Output of a DFT surrogate (not calculations)

We ran ML-r2SCAN+rVV10 with HSE06 band edges on a MgSe(100)/BaGeF6(01-12) heterostructure and found that its valence offset (film less substrate) is 5.7 eV.
When a Ca2AsI(10-11)/CuBS2(110) heterostructure is calculated with ML-r2SCAN+rVV10 with HSE06 band edges, the valence offset (film less substrate) is 1.2 eV.
We ran ML-r2SCAN+rVV10 with HSE06 band edges on a KAs(010)/PtF4(110) heterostructure and found that its valence offset (film less substrate) is 1.9 eV.
When a KBr(110)/As2SO6(001) heterostructure is calculated with ML-r2SCAN+rVV10 with HSE06 band edges, the valence offset (film less substrate) is 1.1 eV.
When an IrAs3(110)/RbHoO2(10-14) heterostructure, lattice match 3 is calculated with ML-r2SCAN+rVV10 with HSE06 band edges (remark: 4f levels left out), the valence offset (film less substrate) is 2.9 eV.
We ran ML-r2SCAN+rVV10 with HSE06 band edges on an Ag2BaS2(0001)/BaTiF6(11-20) heterostructure and found that its valence offset (film less substrate) is 5.2 eV.
When a LiI(100)/BaSe(100) heterostructure is calculated with ML-r2SCAN+rVV10 with HSE06 band edges, the valence offset (film less substrate) is -0.6 eV.
When a ZnAs(010)/trigonal SiO2(10-11) heterostructure, lattice match 2 is calculated with ML-r2SCAN+rVV10 with HSE06 band edges, the valence offset (film less substrate) is 4.1 eV.
When a SrMg2Sb2(0001)/Ba3V2O8(0001) heterostructure is calculated with ML-r2SCAN+rVV10 with HSE06 band edges, the valence offset (film less substrate) is 4.4 eV.
We ran ML-r2SCAN+rVV10 with HSE06 band edges on a Sr3P4(110)/orthorhombic BaTiO3(010) heterostructure and found that its valence offset (film less substrate) is 2.9 eV.
We ran ML-r2SCAN+rVV10 with HSE06 band edges on a hexagonal ZnS(10-10) [4H polytype]/FeAs2(101) heterostructure and found that its valence offset (film less substrate) is -1.2 eV.
We ran ML-r2SCAN+rVV10 with HSE06 band edges on a La2O2S(0001)/GeAsSe(001) heterostructure and found that its valence offset (film less substrate) is 0.4 eV.